ML estimates for possibly hypothetical materials (not first-principles results)

We ran ML-r2SCAN with HSE06 band edges on a Zn_Be center in Be2 S1 Se1 [R3m] (remark: further charges may be stable) and found that its transition level above valence band (+1/0) is 0.0 eV.